Properties predicted by machine learning for real and hypothetical materials (not calculations):

At the ML-r²SCAN level, C2 Er1 Nb1 (Pnma) shows an E of 294 GPa.
At the ML-r²SCAN level, Sr21Gd2O24 (P-43m) shows an E of 134 GPa.
At the ML-r²SCAN level, Co3 Eu1 Mg1 (R-3m) shows an E of 84 GPa.
According to ML-r²SCAN, La3 O22 Sb2 Ti4 Tl3 (Pmc2_1) has an E of 184 GPa.
At the ML-r²SCAN level, Ho3AlMo3 (Pnma) shows an E of 115 GPa.
At the ML-r²SCAN level, Ba6 Cu3 O15 Sr3 W1 (C2/m) shows an E of 112 GPa.
At the ML-r²SCAN level, ordered FeSb0.5As0.5 (Pmmn) shows an E of 128 GPa.
According to ML-r²SCAN, Ag1 Ca1 Ge1 (P6_3/mmc) has an E of 75 GPa.
At the ML-r2SCAN+rVV10 level, Nb1 Pd1 Re1 (P6_3/mmc) shows an E of 252 GPa.
According to ML-r²SCAN, CaHg6Au4 (P-6m2) has an E of 26.2 GPa.
At the ML-r2SCAN+rVV10 level, Br3 N1 Tb2 (C2/m) shows an E of 42.1 GPa.
According to ML-r2SCAN+rVV10, O6 Pt1 V2 (C2/m) has an E of 115 GPa.
According to ML-r²SCAN, In2 Mg1 O6 (P4_2/mnm) has an E of 149 GPa.
At the ML-r2SCAN+rVV10 level, Ba4 Cu1 (Cmce) shows an E of 15.1 GPa.
At the ML-r2SCAN+rVV10 level, AgNb2S4 (C2/m) shows an E of 70 GPa.
According to ML-r2SCAN+U, O6 Sr1 Ta1 W1 (P4_2nm) has an E of 193 GPa.